Estimates for ideal, clean interfaces

Q: What does estimated r2SCAN+rVV10 give for Rb2HgO2(001) on top of Rb2Te(110)?
A: The separation work is 0.2 J/m^2.

Task: estimate the estimated r2SCAN+rVV10 result for P21/m HfSe3(101) on Fd-3m Ge(100).
Answer: separation work 0.8 J/m^2

Task: estimate the estimated r2SCAN+rVV10 result for SrTl(111) on top of SrF2(110) (remark: this method failed a lab check: work of separation).
Answer: separation work 0.6 J/m^2

Q: What does estimated r2SCAN+rVV10 give for PaAs(100) on top of tetragonal ZrO2(100) (remark: this method failed a lab check: work of separation)?
A: The separation work is 1.3 J/m^2.

Task: estimate the estimated r2SCAN+rVV10 result for Im-3m Fe(110) on Pa-3 ZnSe2(110) (remark: this method failed a lab check: work of separation).
Answer: separation work 2.3 J/m^2

Task: estimate the estimated r2SCAN+rVV10 result for 4H SiC(0001)B on top of Cs2GeF6(111).
Answer: separation work 0.8 J/m^2

Task: estimate the estimated r2SCAN+rVV10 result for Fe(110) on top of SrHfO3(001) (remark: this method failed a lab check: work of separation).
Answer: separation work 1.6 J/m^2

Task: estimate the estimated r2SCAN+rVV10 result for Fd-3m Bi2Ir2O7(110) on F-43m ZnS(110) (remark: this method failed a lab check: work of separation).
Answer: separation work 0.9 J/m^2

Task: estimate the estimated r2SCAN+rVV10 result for NbP(101) on top of Ni(110).
Answer: separation work 4 J/m^2

Q: What does estimated r2SCAN+rVV10 give for Pmmn RuB2(110) on Fm-3m Co2MnGa(110)?
A: The separation work is 4.4 J/m^2.

Task: estimate the estimated r2SCAN+rVV10 result for CrSb(10-10) on top of Pt(110).
Answer: separation work 3.6 J/m^2

Q: What does estimated r2SCAN+rVV10 give for Zr3AlN(010) on top of TiGe2(010)?
A: The separation work is 3.3 J/m^2.

Task: estimate the estimated r2SCAN+rVV10 result for Bi3Se4(0001) on top of YPd3(111).
Answer: separation work 1.8 J/m^2

Q: What does estimated r2SCAN+rVV10 give for V(110) on MoC(10−11) (tungsten carbide structure) (remark: this method has passed no lab check, and failed one on pairs that react)?
A: The ideal work of separation (W_sep) is 5.2 J/m^2.

Q: What does estimated r2SCAN+rVV10 give for W2B(211) on top of Co2FeAl(100)?
A: The separation work is 4.9 J/m^2.

Q: What does estimated r2SCAN+rVV10 give for Pd(111) on top of Y2SiO5(−111) (remark: this method failed a lab check: a work of adhesion's change between two substrates)?
A: The ideal work of separation (W_sep) is 1.2 J/m^2.

Q: What does estimated r2SCAN+rVV10 give for CoAl(111) on top of AgAlSe2(101) (remark: this method failed a lab check: work of separation)?
A: The separation work is 2.1 J/m^2.

Q: What does estimated r2SCAN+rVV10 give for Fm-3m Cu(100) on Pm-3m AuZn(110)?
A: The separation work is 3 J/m^2.

Task: estimate the estimated r2SCAN+rVV10 result for Ba3SnO(110) on top of MoP(0001).
Answer: separation work 1.6 J/m^2

Q: What does estimated r2SCAN+rVV10 give for TiGe2(001) on top of Na(100)?
A: The separation work is 0.9 J/m^2.

Q: What does estimated r2SCAN+rVV10 give for Pm-3m VTc(110) on Imm2 Cu2SnTe3(010)?
A: The separation work is 2.2 J/m^2.

Q: What does estimated r2SCAN+rVV10 give for ferroelectric orthorhombic ZrO2(100) on top of MgPdF6(01-12)?
A: The separation work is 1.2 J/m^2.

Task: estimate the estimated r2SCAN+rVV10 result for bcc W(111) on top of YbIn(111).
Answer: separation work 3 J/m^2

Q: What does estimated r2SCAN+rVV10 give for Sr3BiN(110) on top of Lu2O3(110)?
A: The separation work is 1.2 J/m^2.